an ML model of a learned potential predicts that amorphous La45Si42Sc13 oxynitride with 34% N has a density of 4.80 g/cm³. an ML model of a learned potential predicts that amorphous Ge51Sb4Te31Se14 has a density of 5.18 g/cm³. an ML model of a learned potential predicts that amorphous Al-Si-Sr-O-N (cation ratio Al:Si:Sr = 66:26:8, N/(N+O) = 0.06) has a density of 2.92 g/cm³. an ML model of a learned potential gives amorphous Ge67Se22Te11 a density of 4.89 g/cm³. an ML model of a learned potential predicts that amorphous La-Si-Ta-O-N (cation ratio La:Si:Ta = 39:39:22, N/(N+O) = 0.33) has a density of 5.68 g/cm³. an ML model of a learned potential predicts that amorphous Ge–Sb–Te–Se (11 at.% Ge, 26 at.% Sb, 24 at.% Te and 39 at.% Se) has a density of 5.12 g/cm³. an ML model of a learned potential gives amorphous Si83La17 oxide a density of 2.89 g/cm³. an ML model of a learned potential predicts that amorphous Ge–Se–S (16 at.% Ge, 71 at.% Se and 13 at.% S) has a density of 3.73 g/cm³. an ML model of a learned potential gives amorphous Ta47Si45Sr8 oxynitride with 30% N a density of 5.34 g/cm³. an ML model of a learned potential predicts that amorphous Si57La43 oxynitride with 30% N has a density of 4.56 g/cm³. an ML model of a learned potential predicts that amorphous Si$_{0.54}$Y$_{0.46}$O$_x$ has a density of 3.70 g/cm³. an ML model of a learned potential predicts that amorphous Si57Ta35Ti8 oxide has a density of 3.92 g/cm³. an ML model of a learned potential predicts that amorphous Sb–Te (16 at.% Sb and 84 at.% Te) has a density of 6.06 g/cm³. an ML model of a learned potential predicts that amorphous Al–Ge–Se–S (21 at.% Al, 7 at.% Ge, 56 at.% Se and 16 at.% S) has a density of 3.53 g/cm³. an ML model of a learned potential predicts that amorphous Ge–As–S (21 at.% Ge, 11 at.% As and 68 at.% S) has a density of 2.50 g/cm³. an ML model of a learned potential gives amorphous Al$_{0.51}$Si$_{0.35}$Sr$_{0.1}$Sc$_{0.04}$O$_x$ a density of 2.83 g/cm³. an ML model of a learned potential predicts that amorphous Mg$_{0.53}$Ta$_{0.33}$Ti$_{0.1}$In$_{0.04}$O$_x$ has a density of 5.32 g/cm³. an ML model of a learned potential predicts that amorphous Si50Al45Y5 oxynitride with 23% N has a density of 2.86 g/cm³. an ML model of a learned potential gives amorphous Ge–Si–As–Se (14 at.% Ge, 10 at.% Si, 8 at.% As and 68 at.% Se) a density of 3.67 g/cm³. an ML model of a learned potential gives amorphous Ga–Ge–Te–Se (9 at.% Ga, 26 at.% Ge, 16 at.% Te and 49 at.% Se) a density of 4.58 g/cm³. an ML model of a learned potential gives amorphous Ge–As–Sb–Te–S (15 at.% Ge, 16 at.% As, 30 at.% Sb, 25 at.% Te and 14 at.% S) a density of 5.26 g/cm³. an ML model of a learned potential predicts that amorphous As–Sb–Se (32 at.% As, 14 at.% Sb and 54 at.% Se) has a density of 4.56 g/cm³. an ML model of a learned potential predicts that amorphous Si-Mg-O-N (cation ratio Si:Mg = 80:20, N/(N+O) = 0.28) has a density of 2.60 g/cm³. an ML model of a learned potential gives amorphous Ga–Ge–Te–Se (9 at.% Ga, 42 at.% Ge, 18 at.% Te and 31 at.% Se) a density of 4.95 g/cm³.